SrTi0.25Ge0.75O3/KTaO3, (001) orientation, at the in-plane lattice constant of Ba0.5Ca0.5TiO3 by an ML model of a dielectric-dependent hybrid with spin–orbit coupling (remark: this method failed a lab check) => conduction band offset of KTaO3 with respect to SrTi0.25Ge0.75O3 -0.60 eV
amorphous Ti0.8Ge0.2O1.45N0.36 on GaN by ML-r2SCAN with hybrid band edges (remark: a learned potential made the glass; this method failed a lab check) => electron injection barrier 0.52 eV
Y3NiHfN5 in P-1 by ML-G0W0 with spin-orbit coupling => predicted E_gap 0.99 eV
Cc Ga2Se3(010) on R-3c Al2O3(0001) by ML-r2SCAN+rVV10 with HSE06 band edges => valence band offset of Ga2Se3 with respect to Al2O3 2.42 eV
orthorhombic Ba5O4S8V2 in Cmce by ML-DFT-r2SCAN => high-frequency relative permittivity 4.87
tetragonal NaAlO2 (sodium aluminum dioxide) in I-42d by ML-r2SCAN and r2SCAN+rVV10 => high-frequency relative permittivity 2.48
Sb in R-3m, dilute Si solute by ML-r2SCAN+rVV10 => solution enthalpy referenced to the pure solute element 0.69 eV
triclinic Al2B3Be2Cu3O17Ti2 in P-1, neutral O-site vacancy, O-rich by ML-r2SCAN+U => formation energy E_f 1.53 eV